# Surrogate-model predictions for real and hypothetical materials

ML-DFT-r2SCAN run on Cs4Mg3ZnAg4Se2S6 (P1) finished: r²SCAN energy gap without spin-orbit interaction = 2.26 eV
ML-DFT-r2SCAN run on rhombohedral aluminum monosulfide (R-3m) finished: r²SCAN energy gap without spin-orbit interaction = 1.69 eV
ML-DFT-r2SCAN run on Cs2IBr7 (I4/mmm) finished: r²SCAN energy gap without spin-orbit interaction = 1.82 eV
ML-DFT-r2SCAN run on CuCsPS4 (Imma) finished: r²SCAN energy gap without spin-orbit interaction = 0.73 eV
ML-DFT-r2SCAN run on orthorhombic K2CuVS4 (Fddd) finished: r²SCAN energy gap without spin-orbit interaction = 1.36 eV
ML-DFT-r2SCAN run on orthorhombic Mg5Al2Se8 (Cmce) finished: r²SCAN energy gap without spin-orbit interaction = 2.69 eV
ML-DFT-r2SCAN run on rhombohedral ordered Hg0.75Zn0.25Br2 (R-3m) finished: r²SCAN energy gap without spin-orbit interaction = 2.01 eV
ML-DFT-r2SCAN run on triclinic B9H9BrCuS5 (P-1) finished: r²SCAN energy gap without spin-orbit interaction = 2.56 eV